- EuMn2In2Bi2P10 (space group P-3m1): ML-r²SCAN+rVV10 shear modulus 27.9 GPa
- BiPtAlO6 (space group P-31c): ML-r2SCAN meta-GGA shear modulus 93 GPa
- Zn3TeS2 (space group R3): ML-r²SCAN+rVV10 shear modulus 30.8 GPa
- PbAu2Cl8 (space group I-4): ML-r2SCAN meta-GGA shear modulus 5.1 GPa
- YMn2AlCuPt2 (space group P3m1): ML-r2SCAN meta-GGA shear modulus 42.1 GPa
- Cu3Rh2 (space group I4/mmm): ML-r2SCAN meta-GGA shear modulus 71 GPa
- BiTiS2 (space group P2/c): ML-r2SCAN meta-GGA shear modulus 20.3 GPa
- LaPt2Al4 (space group P42/mnm): ML-r2SCAN meta-GGA shear modulus 53 GPa
- Sr2Zn2In (space group Cmmm): ML-r2SCAN meta-GGA shear modulus 20.0 GPa
- Zr5V15Te12C4 (space group P63/m): ML-r2SCAN meta-GGA shear modulus 51 GPa
- Cs2AgTaS4 (space group Fddd): ML-r²SCAN+rVV10 shear modulus 7.5 GPa
- CsRb2Ag9S6 (space group P-1): ML-r2SCAN meta-GGA shear modulus 11.6 GPa
- Sr3La3Sc2Al4Ni3 (space group I-4m2): ML-r2SCAN meta-GGA shear modulus 19.5 GPa
- Ba2PtZn (space group P63/mmc): ML-DFT (PBEsol) shear modulus 6.3 GPa
- Rb2Ba3Nd2CrF20 (space group P-1): ML-r2SCAN meta-GGA shear modulus 18.0 GPa
- Ca9Pr3MgZn12Pd12 (space group P4/mmm): ML-r2SCAN meta-GGA shear modulus 26.1 GPa
- TaNiPd6 (space group I4/mmm): ML-DFT (PBEsol) shear modulus 85 GPa
- Gd3ScO6 (space group Cmc21): ML-r²SCAN+rVV10 shear modulus 59 GPa
- MnPtO2 (space group R-3m): ML-r2SCAN meta-GGA shear modulus 74 GPa
- CaSi3Al8 (space group P42nm): ML-r2SCAN meta-GGA shear modulus 33.0 GPa
- Mg5Ge3 (space group Fmmm): ML-r²SCAN+rVV10 shear modulus 25.0 GPa
- K5GaIO7 (space group P-1): ML-r²SCAN+rVV10 shear modulus 20.7 GPa
- MgIrAl2 (space group Cmcm): ML-r2SCAN meta-GGA shear modulus 49 GPa
- Re2NiIr3 (space group Cmmm): ML-r2SCAN meta-GGA shear modulus 199 GPa